Estimates, from a fitted model

For each compound: ML-estimated out-of-plane lattice constant [Å]; ML-estimated total thermal conductivity [W/(m K)]; ML-estimated Debye temperature Θ_D [K]; ML-estimated Young's modulus [GPa]
Ge$_{2}$PdPt$_{2}$ (I4/mmm, no. 139) is 7.67 13 232 130
Gd0.31Y1.69O3 (P-3m1) is 8.51 5.5 465 180
CdH$_{7}$Sn$_{3}$NO$_{6}$ (P6$_{3}$, no. 173) is 7.83 0.9 239 33
Sr6FeN5 (P63/mcm) is 11.83 2.4 292 73
Nb2SB0.45C0.55 (P63/mmc) is 12.78 21 465 270
Ho(SiPt)2 (I4/mmm) is 9.79 22 251 130
EuPGa$_{4}$Sb$_{2}$ (P4/mmm, no. 123) is 10.23 2.1 231 71
VSi2Mo2 (P4/mbm) is 3.666 14 571 340